Machine-learning estimates, not calculations

| Compound | Space group | System | Functional | Remark | Result |
|---|---|---|---|---|---|
| InP | F-43m | vanadium migration by the interstitial mechanism, zinc-blende, charge +1 | surrogate HSE06 hybrid DFT | - | migration barrier 1.01 eV |
| Sc2O3 | Ia-3 | Cl migration by the vacancy mechanism, bixbyite, on O's site, paired with a vacancy of O, charge +3 | ML-predicted r2SCAN meta-GGA | - | migration barrier 2 eV |
| monoclinic HfO2 | P21/c | arsenic-scandium pair (AsO–ScHf) | ML-estimated HSE06 hybrid DFT | shallow levels aren't counted | transition level above valence band (+1/0) 2.51 eV |
| AlN (aluminum nitride) | - | indium-hydrogen pair (In(Al)–H(i)) | ML-estimated HSE06 hybrid DFT | - | binding energy (positive if they attract) (In_Al(0) + H_i(-1) → In_Al–H_i(-1)) 0.19 eV |